{"compound": "Pu4B4Br5", "space_group": "C2/m", "method": "ML-r²SCAN+rVV10", "elastic stiffness constant C44 [GPa]": 17.2}
{"compound": "Hf3Zn2O", "space_group": "P4132", "method": "ML-DFT-r2SCAN", "elastic stiffness constant C44 [GPa]": 90.4}
{"compound": "Ba2SrMo2O9", "space_group": "P-3m1", "method": "ML-r²SCAN+rVV10", "elastic stiffness constant C44 [GPa]": 24.1}
{"compound": "Ba4GaAg2", "space_group": "C2/m", "method": "ML-DFT-r2SCAN", "elastic stiffness constant C44 [GPa]": 10.8}
{"compound": "Re2NbAu2", "space_group": "Amm2", "method": "ML-DFT-r2SCAN", "elastic stiffness constant C44 [GPa]": 68.9}
{"compound": "CuSn3Pt2Au3", "space_group": "R3m", "method": "ML-DFT-r2SCAN", "elastic stiffness constant C44 [GPa]": 20.3}
{"compound": "MnTlCdSiSn", "space_group": "P4/nmm", "method": "ML-DFT-r2SCAN", "elastic stiffness constant C44 [GPa]": 17.9}
{"compound": "Mg10Zn3Ga3", "space_group": "P-62m", "method": "ML-DFT-r2SCAN", "elastic stiffness constant C44 [GPa]": 27.5}
{"compound": "LaNbSi", "space_group": "P4/nmm", "method": "ML-DFT-r2SCAN", "elastic stiffness constant C44 [GPa]": 36.4}
{"compound": "Yb3Zn2B4", "space_group": "P-6", "method": "ML-DFT-r2SCAN", "elastic stiffness constant C44 [GPa]": 61.1}
{"compound": "BaCaIn2Cu2Ni2Sn2", "space_group": "P4/mmm", "method": "ML-DFT-r2SCAN", "elastic stiffness constant C44 [GPa]": 26.9}
{"compound": "Mg5ZnRu", "space_group": "P4/mmm", "method": "ML-DFT-r2SCAN", "elastic stiffness constant C44 [GPa]": 39.7}
{"compound": "Mg2In3RhSe8", "space_group": "R-3m", "method": "ML-DFT-r2SCAN", "elastic stiffness constant C44 [GPa]": 20.4}
{"compound": "VMn2CuP2", "space_group": "Pmc21", "method": "ML-DFT-r2SCAN", "elastic stiffness constant C44 [GPa]": 77.7}
{"compound": "SrY21Sc3In5", "space_group": "R3", "method": "ML-DFT-r2SCAN", "elastic stiffness constant C44 [GPa]": 28.8}
{"compound": "Ti3NbNi2Sn", "space_group": "Cm", "method": "ML-DFT-r2SCAN", "elastic stiffness constant C44 [GPa]": 64.3}
{"compound": "YbFe3Bi2", "space_group": "I41/amd", "method": "ML-r²SCAN+rVV10", "elastic stiffness constant C44 [GPa]": 21.8}
{"compound": "Mg3Pt2Zn", "space_group": "P4/mmm", "method": "ML-DFT-r2SCAN", "elastic stiffness constant C44 [GPa]": 72.5}
{"compound": "Sr2Au5Ga2", "space_group": "C2/m", "method": "ML-DFT-r2SCAN", "elastic stiffness constant C44 [GPa]": 26.5}
{"compound": "Sc3Cu2Au4", "space_group": "P-6", "method": "ML-DFT-r2SCAN", "elastic stiffness constant C44 [GPa]": 42.9}
{"compound": "In15Rh", "space_group": "Pm-3m", "method": "ML-DFT-r2SCAN", "elastic stiffness constant C44 [GPa]": 9.3}
{"compound": "Y4SnS8", "space_group": "R3m", "method": "ML-DFT-r2SCAN", "elastic stiffness constant C44 [GPa]": 22.6}
{"compound": "Nb6Sn10Ru9", "space_group": "I4/mmm", "method": "ML-DFT-r2SCAN", "elastic stiffness constant C44 [GPa]": 64.8}
{"compound": "CaGeWO6", "space_group": "R3", "method": "ML-DFT-r2SCAN", "elastic stiffness constant C44 [GPa]": 42.6}
{"compound": "Ba2MgN18", "space_group": "P4/mmm", "method": "ML-DFT-r2SCAN", "elastic stiffness constant C44 [GPa]": 12.6}
{"compound": "Sr4Ca3Ag2GeF16", "space_group": "P4/nmm", "method": "ML-DFT-r2SCAN", "elastic stiffness constant C44 [GPa]": 24.9}
{"compound": "HfZrAl2", "space_group": "Amm2", "method": "ML-DFT-r2SCAN", "elastic stiffness constant C44 [GPa]": 77.5}
{"compound": "CaAgAuSi2", "space_group": "Imm2", "method": "ML-DFT-r2SCAN", "elastic stiffness constant C44 [GPa]": 46.1}
{"compound": "LiMg4Sc(PO4)4", "space_group": "P-1", "method": "ML-DFT-r2SCAN", "elastic stiffness constant C44 [GPa]": 61.3}
{"compound": "Ni7Pt3", "space_group": "C2/m", "method": "ML-DFT-r2SCAN", "elastic stiffness constant C44 [GPa]": 122.1}
{"compound": "La3Mo4O16F", "space_group": "P-1", "method": "ML-DFT-r2SCAN", "elastic stiffness constant C44 [GPa]": 27.1}
{"compound": "AcZrSi3", "space_group": "P63/mmc", "method": "ML-DFT-r2SCAN", "elastic stiffness constant C44 [GPa]": 72.5}